crystal & theory & remark & refractive index at 633 nm \\
\hline
a-Y$_{2}$O$_{3}$-B$_{2}$O$_{3}$ (26 mol% B$_{2}$O$_{3}$, balance Y$_{2}$O$_{3}$) & ML-r²SCAN with HSE06's shift & a learned potential made the glass; this method failed a lab check & 1.90 \\